These calculated values have been blurred a little, so none is exact

- quartz-type GeO2, complex of F on the O site and Y on the Ge site: approximate HSE06 (remark: Y_Ge can rearrange into a lower defect) stabilization energy of the pair in F_O(+1) + Y_Ge(-1) → F_O–Y_Ge(0) 1.97 eV
- zinc-blende GaP, La interstitial with charge +3: approximate r2SCAN hopping barrier for long-range diffusion (in all three dimensions) 1.09 eV
- monoclinic HfO2 [P21/c], Sn at a Hf site next to Sr on the Hf site: approximate HSE06 (remark: the host may rearrange around Sn_Hf–Sr_Hf(+1); a lower state of Sn_Hf–Sr_Hf(+1) may be missing; the host may rearrange around Sr_Hf(+2)) binding energy (positive if they attract) (Fermi level at the host's own trapped hole's level) 0.23 eV
- ZrSiO4 [I41/amd], mobile interstitial Cl [+1], zircon-type: approximate r2SCAN migration energy (along [0 0 1]) 0.33 eV
- crystalline InGaZnO4, with Ga and Zn ordered in rows, nearest-neighbour pair of Sn occupying one Ga site and substitutional N on the O site: approximate HSE06 energy lowering upon pairing, N_O(-1) + Sn_Ga(+1) → N_O–Sn_Ga(0) 0.46 eV
- silicon, first-neighbour pair formed by N at a site normally held by Si and the Ni_i defect: approximate HSE06 (remark: the host may rearrange around N_Si–Ni_i(0); the host may rearrange around N_Si–Ni_i(-1)) 0/-1 charge-state transition energy above the VBM 0.53 eV
- MoS2, Mg interstitial in charge state +2, bulk 2H: approximate r2SCAN energy barrier for diffusion (excluding formation) (within the (0 0 1) plane) 1 eV
- beta-Ga2O3, Li-on-Ga substitution adjacent to In at a site normally held by Ga: approximate HSE06 (remark: the host may rearrange around In_Ga–Li_Ga(+2)) binding energy (positive if they attract) (Fermi level at the host's own trapped hole's level) 0.59 eV
- hafnon (HfSiO4), P_Si substitutional defect directly beside the P-on-Si substitution: approximate HSE06 binding energy of the +2 complex -0.44 eV
- 4H-SiC [P63mc], germanium on the silicon site paired with titanium on the silicon site: approximate HSE06 energy gain upon Ge_Si(0) + Ti_Si(-1) → Ge_Si–Ti_Si(-1) -0.46 eV
- β-Si3N4 [P63/m], nearest-neighbour configuration of a single H interstitial and a single Ge atom replacing Si: approximate HSE06 pair binding energy for a Fermi level at mid-gap 0.1 eV
- wurtzite GaN, Si on Ga's site next to Si on Ga's site: approximate HSE06 binding energy with pair and constituents neutral -0.37 eV
- zinc-blende ZnS, Ag on Zn's site next to a vacancy of S: approximate HSE06 binding energy (positive if they attract) (Fermi level at the valence band's top) 0.53 eV
- tetragonal SrTiO3, Sr monovacancy paired with the Al-on-Ti substitution at nearest-neighbour distance: approximate HSE06 (remark: sensitive to the host's soft mode; the perfect host can distort, which the reference lacks; the host may rearrange around Al_Ti–v_Sr(0); the host may rearrange around v_Sr(0)) binding energy in the neutral charge state 0.41 eV
- B1 MgO, fluorine in place of one oxygen atom next to titanium substituting for magnesium: approximate HSE06 transition level below conduction band (+1/0) 0.42 eV
- hexagonal La2O3, +2 state of the interstitial Cu atom, unpaired electrons: 1: approximate r2SCAN (remark: The lowest form's or the saddle's largest moves, in the smaller cell and then in HSE06, add up to over 0.8 Å, so HSE06's value is less sure) energy barrier for diffusion (excluding formation) (within the (0 0 1) plane) 1.01 eV
- cubic BN, vacant N site: approximate HSE06 (remark: v_N can rearrange into a lower defect) transition level below conduction band (+1/0) 1.08 eV
- monoclinic ZrO2 [P21/c], interstitial O immediately neighbouring one H atom in an interstitial position: approximate HSE06 -1/-3 charge-state transition energy above the VBM 4.52 eV
- wurtzite AlN, complex of the N vacancy and the Ge-on-Al substitution at nearest-neighbour separation: approximate HSE06 binding energy (positive if they attract) (Ge_Al(-1) + v_N(-1) → Ge_Al–v_N(-2)) 2.72 eV
- zinc-blende SiGe, C on Si's site next to C on Si's site, an ordered alloy: approximate HSE06 (remark: C_Si–C_Si can rearrange into a lower defect; C_Si(0) can rearrange into a lower defect) binding energy, neutral complex from neutral partners -0.19 eV
- α-Al2O3 [R-3c], substitutional Zn on the Al sublattice next to a H_i interstitial: approximate HSE06 energy lowering upon pairing, Zn_Al(-1) + H_i(+1) → Zn_Al–H_i(0) 0.89 eV
- germanium, nearest-neighbour pair of a single Si atom replacing Ge and a single N atom replacing Ge: approximate HSE06 location of ε(+1/0) above the valence band edge 0.04 eV
- wurtzite ZnO [P63mc], Li at a Zn site next to Na on the Zn site: approximate HSE06 (remark: a level of Li_Zn–Na_Zn(0) may be missing; at or just beyond a band edge in HSE06) depth of the 0/-1 level below the CBM 2.37 eV
- zinc-blende GaAs, first-neighbour pair formed by Cu at a site normally held by Ga and O substituting for As: approximate HSE06 0/-1 charge-state transition energy above the VBM 0.61 eV
- CaF2, Zn_i in the +2 charge state, fluorite-type: approximate r2SCAN migration barrier (in all three dimensions) 1.52 eV
- bixbyite In2O3 [Ia-3], Ge_In-N_O pair: approximate HSE06 (remark: the host may rearrange around Ge_In–N_O(+5); Ge_In–N_O(+5) may not be converged) +5/+3 level relative to the VBM 0.24 eV
- zinc-blende ZnSe, diffusing Sb interstitials with charge +1: approximate r2SCAN rate-limiting migration barrier (in all three dimensions) 0.03 eV
- SnO, Si_i^+2, tetragonal: approximate r2SCAN (remark: r2SCAN's barrier changed by +0.76 eV from the smaller supercell to the larger, so it may not be converged in the cell's size; The r2SCAN search in 216 sites also met a path whose top is at only about 1.3 eV) rate-limiting migration barrier (within the (0 0 1) plane) 1.97 eV
- rhombohedral LaAlO3 [R-3c], strontium at a lanthanum site: approximate HSE06 0/-1 charge-state transition energy above the VBM -0.33 eV
- zinc-blende ZnTe, N on Te's site next to a vacancy of Zn: approximate HSE06 (remark: N_Te–v_Zn can rearrange into a lower defect) stabilization energy of the pair in N_Te(-1) + v_Zn(-1) → N_Te–v_Zn(-2) -0.16 eV
- Sc2O3 [Ia-3], vacancy-assisted Sn on Sc sites (with V_Sc) with charge -2, bixbyite: approximate HSE06 rate-limiting migration barrier (in all three dimensions) 2.81 eV
- bulk 2H-WS2, +1 state of diffusing Ti interstitials, unpaired electrons: 3: approximate r2SCAN energy barrier for diffusion (excluding formation) (within the (0 0 1) plane) 0.55 eV